The following values are all machine-learning estimates of the named functional's results, rather than calculations or measurements. Some random noise has been added.

[ML-r2SCAN+rVV10] The relaxed work of adhesion for Ag(111) bonded to W-terminated WC(0001) (tungsten carbide structure) with C impurities at 5.9e14 cm⁻² in between (remark: this method has passed no lab check, and failed one on pairs that react) is 2.2 J/m^2.
In this work, the relaxed work of adhesion for the Cu(111)/MoSi-terminated Mo3Si(001) (A15 structure) boundary decorated with 6.3e14 H atoms per square centimetre (remark: not checked against measurements) at the ML-r2SCAN level is 2.3 J/m^2.
Result for Bi(0001) in contact with Ti-terminated TiB2(0001) (aluminium diboride structure) across an interface containing a sheet density of 1.3e15 B atoms per cm² (remark: not checked against measurements), ML-r2SCAN level, relaxed work of adhesion: about 1.3 J/m^2.
The entry for Ag(001) on ZrO2(-111) (baddeleyite structure) with an amount of Si equivalent to 0.20 ML between them (remark: not checked against measurements) records the ML-r2SCAN relaxed work of adhesion as 0.68 J/m^2.
What does ML-r2SCAN give for the relaxed work of adhesion of the interface between Au(001) and TaB(101) (CrB structure) containing 6.4 S atoms per square nanometre (remark: not checked against measurements)? 0.3 J/m^2.
When the interface between Cu(111) and Li2SiO3(100) (lithium metasilicate structure) containing H impurities at 2.7e14 cm⁻² (remark: this method failed a lab check: a work of adhesion's change between two substrates) is treated with ML-r2SCAN+rVV10, the work of adhesion (energy per area to part the interface into relaxed surfaces, leaving the impurity where the energy is lower) is 0.38 J/m^2.
For the relaxed separation work of the interface between Ti(0001) and AlF3(10-10) (rhombohedral trifluoride structure) containing 7.5e14 P atoms per square centimetre (remark: not checked against measurements), ML-r2SCAN yields 0.7 J/m^2.
Evaluating the relaxed separation work (lower of the values for leaving the impurity on the film or on the substrate) for an interface holding 6.1e14 Al atoms per square centimetre between Cu(111) and V2O5(001) (shcherbinaite structure) (remark: this method failed a lab check: a work of adhesion's change between two substrates) with ML-r2SCAN+rVV10 gives 1.8 J/m^2.
Result for In(101) bonded to TaN(110) (rock salt structure) with 8.3e14 N atoms per square centimetre in between (remark: not checked against measurements), ML-r2SCAN level, work of separation (relaxed, with the impurity staying on whichever surface gives the lower energy): about 0.2 J/m^2.
The predicted relaxed adhesion energy (work per area to split the interface, minimized over which surface keeps the impurity) for the NiAl(110)-on-NiSi(111) (MnP structure) interface carrying a sheet density of 3.5e14 H atoms per cm² (remark: this method has passed no lab check, and failed one on pairs that react), using ML-r2SCAN+rVV10, is about 2.47 J/m^2.
What does ML-r2SCAN give for the relaxed separation work (lower of the values for leaving the impurity on the film or on the substrate) of the Pt(001)/PtCoO2(01-12) (delafossite structure) interface after the addition of an amount of N equivalent to 0.89 ML (remark: not checked against measurements)? about 0.28 J/m^2.
